Surrogate-model predictions

- rhombohedral LaAlO3 in R-3c, Hf on La's site next to Zr on Al's site: surrogate DFT-HSE06 (remark: shallow levels aren't counted) ε(+/0) − Ev 5.19 eV
- monoclinic hafnia in No. 14, defect pair of W at the Hf position and C at the Hf position: ML-predicted DFT-HSE06 pair binding energy (positive if bound) for C_Hf^{0} + W_Hf^{2+} -> (C_Hf–W_Hf)^{2+} 1 eV
- C (carbon) in No. 227, defect pair of Fe at an interstitial site and Cu at an interstitial site: estimated DFT-HSE06 pair binding energy (positive if bound) for Fermi level at the valence band maximum -0.92 eV
- Si (silicon), diffusion of Si-site Sb via Si vacancies, q = -2: surrogate DFT-HSE06 migration barrier 1.34 eV
- h-BN in P63/mmc, Cu on B's site next to Cu on B's site: ML-estimated DFT-HSE06 (remark: shallow levels aren't counted) ε(0/-) − Ev 1.68 eV
- HfZrO4 (HZO) in No. 7, defect pair of Cr at an interstitial site and Ga at the Zr position, ordered mixed crystal: ML-estimated DFT-HSE06 pair binding energy (positive if bound) for Ga_Zr^{-} + Cr_i^{-} -> (Ga_Zr–Cr_i)^{2-} 0.46 eV
- β-Ga2O3 in C2/m, B on Ga's site next to interstitial Be: estimated DFT-HSE06 (remark: shallow levels aren't counted) ε(2+/0) − Ev 3.98 eV
- alpha-quartz silicon dioxide, defect pair of a Si vacancy and B at the Si position: ML-DFT-HSE06 (remark: shallow levels aren't counted) ε(2-/3-) − Ev 5.16 eV
- InGaZnO4 (IGZO) in No. 10, defect pair of a Zn antisite on the O site and Al at the Ga position, ordered mixed crystal: ML-DFT-HSE06 pair binding energy (positive if bound) for Al_Ga^{0} + Zn_O^{2+} -> (Al_Ga–Zn_O)^{2+} 0.13 eV
- β-Si3N4 in P63/m, Hf on Si's site next to P on Si's site: ML-DFT-HSE06 pair binding energy (positive if bound) for Hf_Si^{2-} + P_Si^{-} -> (Hf_Si–P_Si)^{3-} 1.08 eV
- HfSiO4 (hafnium orthosilicate) in No. 141, interstitial vanadium diffusion, zircon-type, q = +1: ML-predicted DFT-r2SCAN migration barrier 0.8 eV
- Al2O3 (aluminum oxide) in No. 12, diffusion of Al-site K via Al vacancies, θ-phase, q = -5: ML-DFT-HSE06 migration barrier 2.84 eV
- zinc-blende GaAs in F-43m, Re on Ga's site next to Si on Ga's site: ML-DFT-HSE06 (remark: shallow levels aren't counted) ε(+/0) − Ev 0.99 eV
- ZrSiO4 (zirconium orthosilicate) in No. 141, defect pair of an O vacancy and Nb at the Si position: ML-predicted DFT-HSE06 pair binding energy (positive if bound) for Fermi level in the middle of the gap 0.47 eV
- ZnTe (zinc telluride), defect pair of Li at an interstitial site and Sn at the Zn position: ML-estimated DFT-HSE06 (remark: shallow levels aren't counted) ε(3+/+) − Ev 0.54 eV
- diamond-cubic Ge in Fd-3m, In on Ge's site next to Si on Ge's site: surrogate DFT-HSE06 pair binding energy (positive if bound) for In_Ge^{-} + Si_Ge^{0} -> (In_Ge–Si_Ge)^{-} 0 eV
- wurtzite GaN in P63mc, S on N's site next to interstitial Cl: surrogate DFT-HSE06 pair binding energy (positive if bound) for Fermi level at the valence band maximum -0.6 eV
- wurtzite AlN in P63mc, Mg on Al's site next to Sb on Al's site: ML-estimated DFT-HSE06 pair binding energy (positive if bound) for neutral defects 3.52 eV
- α-quartz germania, defect pair of Te at the O position and N at the O position: ML-estimated DFT-HSE06 pair binding energy (positive if bound) for Fermi level at the host's own trapped hole's level 0.08 eV
- zinc-blende ZnS in No. 216, defect pair of Ta at the Zn position and Nb at the Zn position: estimated DFT-HSE06 pair binding energy (positive if bound) for Nb_Zn^{0} + Ta_Zn^{0} -> (Nb_Zn–Ta_Zn)^{0} 0.65 eV
- LiTaO3 (lithium tantalate) in No. 161, interstitial Ar diffusion, rhombohedral, q = 0: surrogate DFT-r2SCAN migration barrier 0.94 eV
- cuprite (copper(I) oxide), defect pair of Mn at an interstitial site and As at the O position: estimated DFT-HSE06 (remark: shallow levels aren't counted) ε(2+/+) − Ev 0.17 eV
- InP (indium(III) phosphide), defect pair of Se at the P position and Ga at the P position: surrogate DFT-HSE06 pair binding energy (positive if bound) for Ga_P^{+} + Se_P^{+} -> (Ga_P–Se_P)^{2+} -0.09 eV
- GaSb in F-43m, Re migration by the interstitial mechanism, zinc-blende, charge +2: ML-predicted DFT-r2SCAN migration barrier 0.95 eV